Estimates, from a fitted model

# ML-estimated lattice constant c [Å]; ML-estimated thermal conductivity [W/m·K]
Sn5ErTe6 [R-3m, no. 166] | 22.95 1.0
La2Co2In [P4/mbm] | 4.979 3.0
EuFe2As1.8Bi0.2 [I4/mmm, no. 139] | 11.88 2.5
NiAlHo [P4/nmm, no. 129] | 3.864 16
Ni2EuSb2 [I4/mmm, no. 139] | 11.20 15
Fe5B1.2P1.8 [I4/mcm, no. 140] | 6.49 8
AsPd [P63/mmc] | 5.61 21
Y2Si3O [P6/mmm] | 10.17 8
PtHoGe [P-62m, no. 189] | 4.515 14
Cr3AlRb3O12 [R-3, no. 148] | 11.45 1.7
Mo2O5F2 [P-421c] | 7.52 2.5
Ag3FeSi2O7 [P63/m] | 8.78 1.4
SiSnC [P6mm, no. 183] | 10.18 33
FeTi5As2 [I4/mcm, no. 140] | 4.594 7.1
TlCl3 [P6_3/m, no. 176] | 9.40 0.79
Os0.41Ru0.59 [P6_3/mmc, no. 194] | 6.18 100
Rh6Ni2Nb5 [P-62m, no. 189] | 6.20 13
Mn5Si0.51P0.49B2 [I4/mcm, no. 140] | 10.29 9
CuGaCl6 [R-3, no. 148] | 14.98 1.5
TmH3CSO7 [P4_1, no. 76] | 9.93 1.3
MoSn3Mg3P2O14 [P321, no. 150] | 7.17 1.9
CdCuS4C4N4 [I-4, no. 82] | 7.18 1.8
Si2MgTb2 [P4/mbm, no. 127] | 3.978 14
Ir6Si2Sn5 [P-62m, no. 189] | 5.87 23
InIO [P4/nmm] | 8.93 2.7
LiFeMo2S8 [P-3m1, no. 164] | 8.78 2.9
TbErH [R-3m] | 11.99 10
MnFe2Ta2P6O24 [R-3, no. 148] | 14.13 3.4
Cu9EuSi4 [I4/mcm, no. 140] | 8.91 20
Y5Si1.7Sb1.3 [P6_3/mcm, no. 193] | 6.53 1.7
Ga2Mn3Y3Si [P-62m, no. 189] | 4.600 2.6
LiKO [P4/nmm, no. 129] | 6.78 3.2